The following values are all machine-learning estimates of the named functional's results, rather than calculations or measurements. Some random noise has been added.

For the Cu_i defect at the junction of amorphous Sc0.9Al0.1O1.5 and Si(001) (remark: an idealized interface; a learned potential made the glass), the estimated r2SCAN dopant segregation energy (best interface site relative to the semiconductor interior, negative if the interface is preferred) is -0.60 eV.
Checked the estimated HSE06 association energy (energy released on pairing, with all species neutral) for a defect pair in SiGe, ordered as zinc blende (the real alloy is random) with the Nb_i defect next to one Zr atom in an interstitial position and got 1.3 eV.
Estimated r2SCAN+rVV10 puts the work of separation after relaxation for Nb(110) bonded to FeB-type HfSi(210) with 10.4 atoms/nm² of O in between (remark: this method has passed no lab check, and failed one on pairs that react) at 1.9 J/m2.
For a system consisting of substitutional Mg at the interface that Si(110) forms with Ti3Ir (remark: an idealized interface), the estimated r2SCAN dopant segregation energy is -3.0 eV.
Next is an extra Ta atom between lattice sites at the Ge(001) face beneath a layer of ScB2 (remark: an idealized interface), where estimated r2SCAN puts the segregation energy (best interface site versus semiconductor bulk, negative values favour pile-up) at -2.41 eV.
Estimated r2SCAN dopant segregation energy (positive if the dopant prefers the semiconductor interior to every interface site) for Sb occupying one Si site at the junction of IrSn2 and SiGe(001) (remark: an idealized interface): about -0.7 eV.
